| Crystal | Symmetry | Theory | Interband contribution to ε_2 at 1.25 eV |
|---|---|---|---|
| NbAgGa | I4/m | ML-DFT-r2SCAN | 27 |